1. Na(110) on YF3(010) (β-YF3 structure): ML-r2SCAN+rVV10 with HSE06 band edges n-type barrier height 2.1 eV
2. Zn(0001) on top of ilmenite-type ZnTiO3(0001): ML-r2SCAN+rVV10 with HSE06 band edges n-type barrier height 1.7 eV